BaMn2BiAs in I4mm was studied in ML-r2SCAN+rVV10 and r2SCAN, where its hole polaron mass equals 0.8 m_e.

Within ML-r2SCAN and r2SCAN+rVV10, AsCdK4P in R3m is found to have a highest polar longitudinal frequency of 346 cm-1.

Within ML-r2SCAN+rVV10, NSb2Ti2 in I4/m is found to have a density of 6.0 g/cm³.

Ca3In4Si2 in C2/m was studied in ML-r²SCAN, where its Poisson ratio equals 0.27.